# Estimates from a network trained on simulations

crystal & space group & theory & result \\
\hline
Cu2La3P4Ru2 & P-3m1 & ML-DFT (r2SCAN) & minimum unscreened plasma energy over polarizations 1.3 eV \\
MnOZr & I4/mmm & ML-DFT (r2SCAN) & ρλ along the worst axis 75 ×10⁻¹⁶ Ω m² \\